Surrogate-model predictions

ML-predicted r2SCAN+rVV10 predicts that tetragonal HfH2(101) with a cubic Ba3SnO(100) overlayer has a work of separation (WoS) of 1.2 J/m2.

ML-predicted r2SCAN+rVV10 gives fcc Cu(100) with a rhombohedral HgIn(11-20) overlayer a work of separation (WoS) of 2.09 J/m2.

ML-predicted r2SCAN+rVV10 gives cubic YPt3(110) with a fcc Pd(110) overlayer a work of separation (WoS) of 3.75 J/m2.

ML-predicted r2SCAN+rVV10 predicts that hexagonal TaB2(0001) with a CsCl-type PrCd(100) overlayer has a work of separation (WoS) of 3.77 J/m2.

ML-predicted r2SCAN+rVV10 predicts that cubic MgAl2O4(111) with a hexagonal Sr(0001) overlayer (remark: this method failed a lab check: work of separation) has a work of separation (WoS) of 2.62 J/m2.

ML-predicted r2SCAN+rVV10 predicts that chalcopyrite CaGeN2(001) with a tetragonal SnO(001) overlayer has a work of separation (WoS) of 0.8 J/m2.

ML-predicted r2SCAN+rVV10 predicts that bcc Li(100) with an orthorhombic ZrGe2(010) overlayer has a work of separation (WoS) of 2.43 J/m2.

ML-predicted r2SCAN+rVV10 predicts that L12 NbIr3(100) with a D0a TaNi3(010) overlayer has a work of separation (WoS) of 5.2 J/m2.